{"formula": "Si0.21875Ge0.78125/In0.25Al0.75As0.25P0.75 on Si(001)", "xc": "ML-HSE06 with spin–orbit coupling", "remark": "this method failed a lab check", "valence band offset of Si0.21875Ge0.78125 with respect to In0.25Al0.75As0.25P0.75 [eV]": 1.13}
{"formula": "Pm-3m TiIr3(100) on I-42d CuInS2(103)", "xc": "ML-r²SCAN+rVV10 with HSE06 band edges", "remark": "this method failed a lab check", "n-type Schottky barrier [eV]": 0.34}
{"formula": "ErMn2", "sg": "C2/m", "case": "(201) facet", "xc": "ML-DFT-r2SCAN", "surface energy per unit area [J m-2]": 1.50}
{"formula": "Th3MgBe4TeSe10", "sg": "P3121", "xc": "ML-DFT-HSE06", "predicted band-gap energy [eV]": 2.25}
{"formula": "C7H7N3OS", "sg": "C2221", "case": "O vacancy (V_O) diffusion, ion charge: -2, path: the easiest", "xc": "ML-r²SCAN+U on a learned potential's paths", "E_mig [eV]": 1.19}
{"formula": "RbAlPo2", "sg": "Cmmm", "case": "Po antisite on the Al site (Po_Al), at the chemical potential limit most favorable to the defect", "xc": "ML-r²SCAN+rVV10 with HSE06 band edges", "remark": "further charges may be stable", "defect formation energy at mid-gap [eV]": 1.24}
{"formula": "InxAl1−xP (x = 0.6875)/InxGa1−xP (x = 0.875) heterostructure on AlP0.4375Sb0.5625(001)", "xc": "ML-HSE06 with spin–orbit coupling", "remark": "this method failed a lab check", "valence band offset of In0.6875Al0.3125P with respect to In0.875Ga0.125P [eV]": -0.09}
{"formula": "non-crystalline Ge40Sb15Se45", "xc": "an ML model of a learned potential", "density [g/cm^3]": 4.91}
{"formula": "rhombohedral B(01-12)/SiO2(110) (I-42d) interface", "xc": "ML-r²SCAN+rVV10 with HSE06 band edges", "valence band offset of B with respect to SiO2 [eV]": 4.64}
{"formula": "In0.3125Ga0.6875As0.1875Sb0.8125/In0.0625Al0.3125Ga0.625As heterostructure on GaSb(110)", "xc": "ML-HSE06 with spin–orbit coupling", "remark": "this method failed a lab check", "valence band offset of In0.3125Ga0.6875As0.1875Sb0.8125 with respect to In0.0625Al0.3125Ga0.625As [eV]": 0.45}
{"formula": "Fm-3m LaSe(100) on Cc Cu2GeS3(010)", "xc": "ML-r²SCAN+rVV10 with HSE06 band edges", "remark": "this method failed a lab check", "n-type Schottky barrier [eV]": 0.39}
{"formula": "GeSe2 (germanium diselenide)", "sg": "I-42d", "case": "(001) facet", "xc": "ML-r²SCAN+rVV10", "surface energy per unit area [J m-2]": 0.54}
{"formula": "Pb(001) bonded to LiAlO2(100) (γ-LiAlO2 type)", "xc": "ML-r²SCAN+rVV10", "remark": "this method failed a lab check", "work of separation (WoS) [J m-2]": 0.29}
{"formula": "Nd (neodymium)", "sg": "Fm-3m", "xc": "ML-DFT-r2SCAN", "electron-phonon resistivity at 300 K [micro-ohm cm]": 39.2}
{"formula": "Sr4La2Sn3C9", "sg": "Aem2", "xc": "ML-r²SCAN+rVV10", "modulus of rigidity (G) [GPa]": 36.0}
{"formula": "BaCdTe2", "sg": "Pnma", "case": "(101) facet", "xc": "ML-r²SCAN+rVV10", "ionization potential [eV]": 4.80}